compound, symmetry, system, functional, remark, result
SrSnO3–AgTaO3 heterointerface on PbHf0.25Sn0.75O3(001), -, -, an ML model of a dielectric-dependent hybrid+SOC, this method failed a lab check, hole barrier from the first layer into the second -1.08 eV
HfNbC, P3m1, (10-13) surface, ML-r²SCAN, -, surface energy 2.22 J/m2
Mg21TiMn7Zn, Pm-3m, (110) surface, ML-r²SCAN, -, surface energy 0.94 J/m2
CeNb3O6, R-3, (10-11) surface, ML-r²SCAN, -, ionization energy 3.57 eV
triclinic H8C11SOF3, #1, -, ML-HSE, -, estimated band gap 3.16 eV
monoclinic Rh3Ge4, #12, -, ML-r²SCAN, -, estimated band gap 0.00 eV
monoclinic La3NiAl2, #11, -, ML-r²SCAN, -, formation energy -0.38 eV/atom
YH2/ZnTe (110) Schottky junction, -, -, ML-r²SCAN, -, interface energy -0.22 J/m²
La (001) on Ti5Si3 (10−10), -, -, ML-r2SCAN+rVV10, this method failed a lab check, work of separation 2.59 J/m²
trigonal PtMg2, #164, (01-11) face, ML-r²SCAN, -, work function 3.88 eV
tetragonal CaMg28Sc7Ga41Rh, #123, -, ML-r²SCAN, -, bulk modulus 63 GPa
Mo3Si/β-Ga2O3 (100) Schottky junction, -, -, ML-r2SCAN with HSE06 band edges, this method failed a lab check, electron barrier 0.36 eV
a-Si0.69Mg0.24B0.07OxNy (N/(N+O) = 0.4), -, -, ML-r2SCAN with HSE06's shift, a learned potential made the glass; this method failed a lab check, estimated Tauc gap 5.27 eV
In0.4375Al0.3125Ga0.25As/In0.6875Ga0.3125As on InP(001), -, -, ML-HSE06+SOC, this method failed a lab check, hole barrier from the first layer into the second -0.20 eV
GaAl2Te3, C2/m, "(100) surface, from the bulk band edges", ML-r²SCAN, -, ionization energy 5.08 eV
kalistrontite (K2SrS2O8), -, -, ML-r²SCAN, -, hole mass 5.9 m_e